However they are worded, all statements below give machine-learned estimates of the named method's results, not calculations or measurements. Some random noise has been added.

At the ML-HSE06 level, the incremental binding energy (separate cluster and interstitial minus the combined complex, all neutral) for the Au interstitial bound to the dopant-decorated vacancy Al4V in Si is 3.89 eV.
Here the pair dissociation energy (energy needed to split the neutral pair into isolated neutral defects) for the first-neighbour pair formed by the In_Ga substitutional defect and Si occupying one O site in Ga2O3 (C2/m) is given by ML-HSE06 as -0.21 eV.
Q: What is the ML-HSE06 pair stabilization energy (energy saved by combining two neutral defects into a neutral complex) for Li at an interstitial site adjacent to the O monovacancy in bixbyite Y2O3? A: 1.04 eV.
The segregation energy that ML-r2SCAN assigns to a substitutional Se atom at the interface between NiSi2 and SiGe(001) (remark: an idealized interface) is -1.4 eV.
[ML-r2SCAN] The interface segregation energy (lowest-energy interface site minus semiconductor bulk site) for the Au interstitial at the junction of Ni2Ge (Co2Si type) and Ge(110) (remark: an idealized interface) is -2.13 eV.
Using ML-r2SCAN+rVV10, we find that the impurity-modified work of separation for TiO2(110) (rutile structure) covered first with 7.8 atoms/nm² of S and then with Rh(111) (remark: this method failed a lab check: a work of adhesion's change between two substrates) is 0.2 J/m2.
